ML-r2SCAN+rVV10 with HSE06 band edges predicts that Mg(0001) deposited on TeO2(100) has a Schottky barrier to the conduction band of 1.52 eV.